Approximate values from a learned model for known or invented materials

1. TiGeO4 (space group Cmmm), Al dopant on a Ti site: ML-r2SCAN with HSE06 band edges (remark: further charges may be stable) transition level above valence band (0/-1) 0.47 eV
2. LiCN2H (space group Pbcm): ML-r2SCAN+rVV10 estimated band gap 4.66 eV
3. (010) Th5Ge2Si2 surface (space group Pnma): ML-RPBE adsorption energy of H by RPBE -0.70 eV
4. K3V5O14 (space group P1): ML-r2SCAN+rVV10 formation energy -2.53 eV per atom
5. (10-15) YMoN2 surface (space group P6_3/mmc): ML-r²SCAN work function 2.76 eV
6. La3SeNTe2 (space group Pnma): ML-r2SCAN+rVV10 hole mass 0.81 m_e
7. Hf2Mn3Si4 (space group P2_1/c): ML-r²SCAN bulk modulus 146 GPa
8. crystalline NbCdC2 on a-ZrO2: ML-r²SCAN (remark: a learned potential made the glass; this method failed a lab check) effective work function 3.86 eV
9. BaFe2GeSe6 (space group P3_2): ML-r2SCAN+rVV10 estimated band gap 0.91 eV
10. (114) Al4GeSb2Se surface (space group I-4): ML-r²SCAN surface energy 0.72 J/m²
11. LaNbNiSe3 (space group P2_1/m): ML-HSE06 estimated band gap 0.00 eV
12. Sb7TiP8O32 (space group P1): ML-r²SCAN bulk modulus 34.0 GPa
13. LaSi2/ZnO(10-10) contact: ML-r²SCAN interface energy -2.70 J/m²
14. Ca2LaIrO6 (space group Fm-3m): ML-HSE06 estimated band gap 0.88 eV
15. Ca6MgO12 (space group P-1), calculated at 300 K: ML-r²SCAN isotopically pure lattice thermal conductivity 5.1 W/(m K)
16. amorphous Sr64Si30Ta6 oxynitride with 18% N: ML-HSE06 (remark: a learned potential made the glass) estimated gap with tail states 3.69 eV